{"formula": "non-crystalline Ge45Se37Te18", "xc": "ML-r²SCAN", "remark": "a learned potential made the glass", "ε_s": 21}
{"formula": "non-crystalline TiO2-La2O3 (26.6 mol% La2O3, balance TiO2)", "xc": "ML-r²SCAN", "remark": "a learned potential made the glass", "ε_s": 26}
{"formula": "amorphous Ge53S36Se11", "xc": "ML-r²SCAN", "remark": "a learned potential made the glass", "ε_s": 19}
{"formula": "amorphous Nb52W42Si6 oxide", "xc": "ML-r²SCAN", "remark": "a learned potential made the glass", "ε_s": 15}
{"formula": "non-crystalline TiO2-Nb2O5-La2O3 (24.6 mol% Nb2O5 and 16.2 mol% La2O3, balance TiO2)", "xc": "ML-r²SCAN", "remark": "a learned potential made the glass", "ε_s": 27}
{"formula": "non-crystalline MgO-SnO2-In2O3 (38.4 mol% SnO2 and 16.3 mol% In2O3, balance MgO)", "xc": "ML-r²SCAN", "remark": "a learned potential made the glass", "ε_s": 14}
{"formula": "non-crystalline Ga2O3-doped MgO (23.5 mol% Ga2O3)", "xc": "ML-r²SCAN", "remark": "a learned potential made the glass", "ε_s": 11}
{"formula": "amorphous Hf71Al29 oxynitride with 18% N", "xc": "ML-r²SCAN", "remark": "a learned potential made the glass", "ε_s": 18}
{"formula": "amorphous Si89Sr11 oxynitride with 36% N", "xc": "ML-r²SCAN", "remark": "a learned potential made the glass", "ε_s": 6.7}
{"formula": "non-crystalline MgO-Al2O3-HfO2 (26.1 mol% HfO2 and 13.6 mol% Al2O3, balance MgO)", "xc": "ML-r²SCAN", "remark": "a learned potential made the glass", "ε_s": 12}
{"formula": "non-crystalline SiO2-Al2O3-B2O3 (26.8 mol% Al2O3 and 14.1 mol% B2O3, balance SiO2)", "xc": "ML-r²SCAN", "remark": "a learned potential made the glass", "ε_s": 4.9}
{"formula": "amorphous Si50Y33Al17 oxynitride with 12% N", "xc": "ML-r²SCAN", "remark": "a learned potential made the glass", "ε_s": 10}
{"formula": "amorphous Zn56P44 oxide", "xc": "ML-r²SCAN", "remark": "a learned potential made the glass", "ε_s": 8}
{"formula": "non-crystalline SnO2-TiO2-La2O3 (17.3 mol% TiO2 and 8.1 mol% La2O3, balance SnO2)", "xc": "ML-r²SCAN", "remark": "a learned potential made the glass", "ε_s": 17}
{"formula": "non-crystalline Hf0.47La0.43Si0.1OxNy (N/(N+O) = 0.24)", "xc": "ML-r²SCAN", "remark": "a learned potential made the glass", "ε_s": 22}
{"formula": "non-crystalline Ta2O5-BaO (46.2 mol% BaO, balance Ta2O5)", "xc": "ML-r²SCAN", "remark": "a learned potential made the glass", "ε_s": 16}
{"formula": "non-crystalline H5N41Si3W51 (density 2.497 g/cm³)", "xc": "ML-r²SCAN", "remark": "a learned potential made the glass", "ε_s": 16}
{"formula": "non-crystalline ZnO-GeO2-Ga2O3-WO3 (40 mol% GeO2, 6.3 mol% WO3 and 5.3 mol% Ga2O3, balance ZnO)", "xc": "ML-r²SCAN", "remark": "a learned potential made the glass", "ε_s": 11}
{"formula": "non-crystalline Al2O3-SiO2-HfO2-SrO (16 mol% SiO2, 12.8 mol% HfO2 and 11.2 mol% SrO, balance Al2O3)", "xc": "ML-r²SCAN", "remark": "a learned potential made the glass", "ε_s": 9}
{"formula": "non-crystalline TiO2-La2O3 (25.8 mol% La2O3, balance TiO2)", "xc": "ML-r²SCAN", "remark": "a learned potential made the glass", "ε_s": 26}
{"formula": "amorphous Hf56Ti25Fe19 oxide", "xc": "ML-r²SCAN", "remark": "a learned potential made the glass", "ε_s": 21}
{"formula": "amorphous Y71Al26P3 oxide", "xc": "ML-r²SCAN", "remark": "a learned potential made the glass", "ε_s": 16}
{"formula": "amorphous Hf69Nb18Sr13 oxide", "xc": "ML-r²SCAN", "remark": "a learned potential made the glass", "ε_s": 19}
{"formula": "non-crystalline SiO2-La2O3-Y2O3 (14.1 mol% La2O3 and 14.1 mol% Y2O3, balance SiO2)", "xc": "ML-r²SCAN", "remark": "a learned potential made the glass", "ε_s": 11}